# Properties predicted by machine learning for known or invented materials

ML-r2SCAN+rVV10 run on SnTiBr6(01-12) surface (R3, no. 146) finished: specific surface energy = 0.19 J m-2